These calculated values have been blurred a little, so none is exact

Mo, vacancy-assisted diffusion of substitutional zirconium on molybdenum sites by approximate r²SCAN → ΔE_m for 3D migration 1.73 eV
Si, interstitial gallium diffusion, q = +1 by approximate HSE → ΔE_m for 3D migration 0.76 eV
GeO2 [P42/mnm], vacancy-assisted diffusion of substitutional hafnium on germanium sites, rutile, q = -4 by approximate r²SCAN → migration energy (E_m) parallel to [1 1 0] 2.86 eV
SnO2 [P42/mnm], interstitial copper diffusion, rutile, q = +1 by approximate r²SCAN → migration energy (E_m) parallel to [0 0 1] 0.42 eV
Y2O3 [Ia-3], interstitial palladium diffusion, bixbyite, q = +2, unpaired electrons: 2 by approximate r²SCAN (remark: If the spin changes on the way, to 0 unpaired electrons, the barrier in r2SCAN could be as low as 1.27 eV; If the spin changes on the way, to 0 unpaired electrons, the barrier in HSE06 could be as low as 1.28 eV) → ΔE_m for 3D migration 1.6 eV
YF3 [Pnma], interstitial oxygen diffusion, orthorhombic, q = 0 by approximate HSE → ΔE_m for 3D migration 0.33 eV
CdTe, interstitial silicon diffusion, q = +2 by approximate r²SCAN → ΔE_m for 3D migration 0.33 eV
Ga2O3 [C2/m], interstitial molybdenum diffusion, β-phase, q = +2, unpaired electrons: 2 by approximate r²SCAN (remark: In r2SCAN a form with the displaced host atom further from the guest, or the host further rearranged, lies up to 0.3 eV below the lowest compact form) → migration energy (E_m) parallel to [0 1 0] 1.14 eV
NiSi [Pnma], Zr migration by the vacancy mechanism, orthorhombic, on Ni's site, paired with a vacancy of Ni by approximate r²SCAN → migration energy (E_m) parallel to [0 1 0] 2.26 eV
TaN [P-6m2], vacancy-assisted diffusion of substitutional oxygen on nitrogen sites, WC-type by approximate r²SCAN → migration energy in the (0 0 1) plane 3.62 eV
Ru, interstitial carbon diffusion by approximate r²SCAN → migration energy (E_m) parallel to [0 0 1] 1.13 eV
Ge, interstitial argon diffusion, q = 0 by approximate HSE → ΔE_m for 3D migration 1.73 eV